Properties predicted by machine learning for known or invented materials:

At the ML model of a learned potential level, a-Ga₈Ge₃₄Si₉Se₄₉ shows a mass density of 4.4 g/cm³.

According to ML-r²SCAN+rVV10, a-Ge₀.₈₃Mg₀.₁₇O₀.₈₉₆N₀.₆₂₃ (remark: a learned potential made the glass) has a mass density of 4.4 g/cm³.

At the ML-r²SCAN level, amorphous SiO₂/HfO₂ with a mixed-oxide dipole layer (50% Mg, 50% Ho, 10.9×10¹⁴ cations/cm²) (remark: a learned potential made the glass; this method failed a lab check; the HfO2 is largely crystalline) shows a gate threshold voltage shift of -0.34 V.

According to ML-r²SCAN+rVV10 with HSE06 band edges, Fd-3m PrPt2(100) on Cmcm Sr2Ta2O7(010) (remark: this method failed a lab check; 4f levels left out) has a barrier height ΦBn of 0.0 eV.

At the ML-r²SCAN level, SrY2TiS6 (space group Cmcm) shows a formation energy per atom of -2.1 eV atom⁻¹.

At the ML-r²SCAN with HSE06's shift level, a-(Ta₂O₅)₀.₂₆₆(TiO₂)₀.₄₃(PbO)₀.₃₀₄ (remark: a learned potential made the glass; this method failed a lab check) shows a predicted Tauc band gap of 4.0 eV.

At the ML-r²SCAN level, AsGe₄K₄O₁₄Y (space group I4₁/a, tetragonal) shows a shear modulus G of 41 GPa.

At the ML-HSE06 level, the (101̄3) facet of LaO₁₉Ta₇ (space group P321, trigonal) (from the bulk band edges) shows an ionization energy of 8.4 eV.

According to ML-r²SCAN, the dilute limit of Cu doping in Ag has a solution enthalpy referenced to the pure solute element of 0.4 eV.

According to ML-HSE06, the P_S defect in S₅SeSr₆ (space group C2/m, monoclinic) (remark: further charges may be stable) has a (+1/0) donor level above the valence band of 0.6 eV.

According to ML-r²SCAN+rVV10 with HSE06 band edges, technetium(101̄1) on top of hafnium oxide (010) (Pbca) (remark: this method failed a lab check) has a barrier height ΦBn of 1.7 eV.

At the ML-r²SCAN+rVV10 level, a-(Al₂O₃)₀.₃₆₄(SrO)₀.₅₇₁(Bi₂O₃)₀.₀₆₄ (remark: a learned potential made the glass) shows an elastic modulus of 74 GPa.